Estimates for ideal, clean interfaces

Sr3GeO(100) deposited on Sc2S3(001) by surrogate r2SCAN+rVV10 => work of separation W_sep 1.47 J/m2
Ta3B2(110) deposited on Se(10-10) by surrogate r2SCAN+rVV10 (remark: this method failed a lab check: work of separation) => work of separation W_sep 3.96 J/m2
bcc W(111) deposited on BaO2(001) by surrogate r2SCAN+rVV10 (remark: this method failed a lab check: work of separation) => work of separation W_sep 4.4 J/m2
Nb2GaC(0001) deposited on FeAl6(001) by surrogate r2SCAN+rVV10 => work of separation W_sep 4.05 J/m2
Pm-3m NiAl(110) on P63/mcm Hf5Al3N(10-10) by surrogate r2SCAN+rVV10 => work of separation W_sep 3.26 J/m2
Y2C(10-14) deposited on BaAgSb(0001) by surrogate r2SCAN+rVV10 (remark: this method failed a lab check: work of separation) => work of separation W_sep 0.54 J/m2
VNi3(001) deposited on c-BN(100) by surrogate r2SCAN+rVV10 (remark: this method failed a lab check: work of separation) => work of separation W_sep 4.33 J/m2
I4/mcm Ba3SiO5(112) on Fm-3m BaF2(110) by surrogate r2SCAN+rVV10 => work of separation W_sep 0.77 J/m2